Wherever a method is named below, the value is a machine-learned estimate of what it would give, not a calculation or measurement. Some random noise has been added.

The ML-estimated HSE06 value of the vacancy-dopant cluster binding energy (amount by which the neutral cluster lies below all its isolated neutral parts) for a vacant site bordered by one Ga and three C in substitutional positions in diamond cubic Si (Fd-3m) is 2.8 eV.
For Co on Ge's site next to N on Si's site in zinc-blende SiGe (F-43m, an ordered alloy), the binding energy (neutral defects, positive = bound) at the ML-estimated HSE06 level of theory is 1.5 eV.
For the dopant segregation energy (positive if the dopant prefers the semiconductor interior to every interface site) for substitutional tellurium on the Ge site at the interface of TiSi on Ge(110) (remark: an idealized interface), the ML-estimated r2SCAN value is about -3.09 eV.
In the ML-estimated r2SCAN description of the Cu/Si(110) interface with a single zinc atom replacing Si (remark: an idealized interface), the interface segregation energy (referenced to the dopant inside the semiconductor, negative if the best interface site attracts it) is -1.4 eV.
This section concerns phosphorus at a site normally held by Si at an interface site in the Ta₂B/Si(001) stack (remark: an idealized interface), whose interfacial segregation energy in ML-estimated r2SCAN is -0.6 eV.
Going by ML-estimated r2SCAN, the relaxed work of separation (impurity left on the energetically preferred surface) for Re(0001) on La₂SiO₅(1̄01) (X1 oxyorthosilicate type) with 4.1 atoms/nm² of magnesium between them (remark: not checked against measurements) should be 0.9 J/m^2.
As for the complex formed when the Mo_i defect joins a monovacancy with one Be substituted in its first shell in α-Ge (remark: all defects neutral), the interstitial trapping energy with ML-estimated HSE06 comes out at 3.1 eV.
When AlF₃(011̄2) (rhombohedral trifluoride type) coated with Zn(0001), with hydrogen at a dose of 1.2e15 cm^-2 at the boundary (remark: this method failed a lab check: a work of adhesion's change between two substrates) is treated with ML-estimated r²SCAN+rVV10, the relaxed work of separation is 0.32 J/m^2.
The entry for Au on Sc's site next to interstitial Ta in cubic Sc2O3 (Ia-3) records the ML-estimated HSE06 binding energy of the complex (positive = bound) for neutral defects as about 6.1 eV.
For the 1NN complex of the nitrogen-on-Mo substitution with a single Mo vacancy in MoTe₂ monolayer, ML-estimated HSE06 gives the binding energy (neutral pair relative to its separate neutral parts, positive if bound) as 0.7 eV.
In the ML-estimated r2SCAN description of the hydrogen interstitial where a-Zn₀.₇Zr₀.₃O₁.₃ meets Si(001) (remark: an idealized interface; a learned potential made the glass), the best-site segregation energy (interface minus semiconductor interior) is -0.5 eV.
For a single chlorine interstitial sitting between the VGe₂ film and the SiGe(001) surface (remark: an idealized interface), we find the ML-estimated r2SCAN best-site segregation energy (interface minus semiconductor interior) to be -3.8 eV.
The ML-estimated HSE06 binding energy of the complex (neutral defects, energy released on pairing) for Re on Al's site next to Sb on O's site in α-Al2O3 (R-3c) is 1.60 eV.
Q: What is the ML-estimated HSE06 pairing energy for neutral pair from neutral constituents (> 0 is attractive) for a complex of the Fe interstitial and F incorporated on the Si sublattice (Fe_i–F_Si) in zinc-blende Si0.5Ge0.5 (F-43m, an ordered alloy)? A: about 2.2 eV.
[ML-estimated HSE06] The interstitial binding energy (relative to the existing neutral cluster and a distant neutral interstitial, positive if bound) for interstitial niobium added to a single Al3V defect in Si-I is 2.3 eV.
Note that the ML-estimated HSE06 Eb (energy released on pairing) for neutral defects for the (Zr_Zn–Ca_Zn) defect complex in IGZO (InGaZnO4) (P2/m, No. 10, long-range-ordered alloy) is 0.51 eV.
We consider an interstitial chlorine atom at the interface of Y₅Ge₃ on Si(111) (remark: an idealized interface), for which the ML-estimated r2SCAN dopant segregation energy (positive if the dopant prefers the semiconductor interior to every interface site) is -5.1 eV.
For the relaxed work of separation (impurity left on the energetically preferred surface) of CoSi₂(111) (fluorite type) coated with AgMg(110), with 6.6e14 carbon atoms per square centimetre at the boundary (remark: not checked against measurements), ML-estimated r2SCAN yields 0.6 J/m^2.
